Estimated by a model fitted to DFT

formula	theory	remark	interfacial work of separation [J/m2]
Fm-3m Ir(111) on I41/amd TiO2(112)	ML-predicted r2SCAN+rVV10	this method failed a lab check: work of separation	1.09
film of NbGa3 (112) on SrSn2As2 (0001)	ML-predicted r2SCAN+rVV10	-	1.17
film of MgPd (100) on TiSe2 (0001)	ML-predicted r2SCAN+rVV10	-	1.67
Pm-3m YZn(110) on Cmcm VB(010)	ML-predicted r2SCAN+rVV10	-	3.7
film of FeB (001) on Ti2N (210)	ML-predicted r2SCAN+rVV10	-	4.65
film of body-centered cubic W (100) on Ta2N (0001)	ML-predicted r2SCAN+rVV10	-	6.01
film of Mo3Ge (110) on cubic ZrO2 (110)	ML-predicted r2SCAN+rVV10	this method failed a lab check: work of separation	2.27
film of MoP2 (010) on TiRu (110)	ML-predicted r2SCAN+rVV10	-	3.34
film of RhSi (111) on NaTmS2 (0001)	ML-predicted r2SCAN+rVV10	this method failed a lab check: work of separation	1.14
Fm-3m GeTe(111) on I41/amd YVO4(100)	ML-predicted r2SCAN+rVV10	-	0.38
film of Pd (001) on ZrC (001)	ML-predicted r2SCAN+rVV10	this method has passed no lab check, and failed one on pairs that react	3.25
film of Pd13Te3 (100) on NiF2 (110)	ML-predicted r2SCAN+rVV10	this method failed a lab check: work of separation	0.9
film of Ta2Te3 (20-1) on KBr (100)	ML-predicted r2SCAN+rVV10	this method failed a lab check: work of separation	0.22
film of YNi2 (111) on CaCd2As2 (10-11)	ML-predicted r2SCAN+rVV10	this method failed a lab check: work of separation	2.13
film of LaMg3 (100) on Nb3Sn (100)	ML-predicted r2SCAN+rVV10	-	2.63
P63/mmc Hf(0001) on Fm-3m Cu(110)	ML-predicted r2SCAN+rVV10	-	3.76
film of AlPO4 (0001) on LiCoO2 (0001)	ML-predicted r2SCAN+rVV10	-	2.37
film of Rh (111) on Ba3MgNb2O9 (0001)	ML-predicted r2SCAN+rVV10	this method failed a lab check: work of separation	1.23
Pm-3m ScPt3(110) on P63/mmc PtSn(10-10)	ML-predicted r2SCAN+rVV10	-	3.17
Ia-3 Dy2O3(110) on Pm-3m K3AuO(110)	ML-predicted r2SCAN+rVV10	-	0.92
film of Xe (100) on CrSi2 (10-10)	ML-predicted r2SCAN+rVV10	-	0.31
P6/mmm TaB2(10-11) on Imma BaAg2(011)	ML-predicted r2SCAN+rVV10	-	1.47
film of NdOBr (001) on KO (111)	ML-predicted r2SCAN+rVV10	-	0.21
film of YPd3 (111) on Al (100)	ML-predicted r2SCAN+rVV10	-	3.11
film of Sc5Si3 (10-10) on ScSe (100)	ML-predicted r2SCAN+rVV10	-	1.53
film of LuRh2 (110) on NaBr (110)	ML-predicted r2SCAN+rVV10	this method failed a lab check: work of separation	0.78
film of IrGe (101) on Sn (100)	ML-predicted r2SCAN+rVV10	-	1.9
film of YF3 (101) on InSe (0001) (P63/mmc)	ML-predicted r2SCAN+rVV10	-	0.29
film of Cs (111) on Bi2Te2Se (0001)	ML-predicted r2SCAN+rVV10	this method failed a lab check: work of separation	0.6
film of ZrRu (111) on Ru5Si3 (010)	ML-predicted r2SCAN+rVV10	-	4.85
film of Cs2HgO2 (110) on K2Te (110)	ML-predicted r2SCAN+rVV10	-	0.39
film of Au (111) on CoPt (101)	ML-predicted r2SCAN+rVV10	-	2.78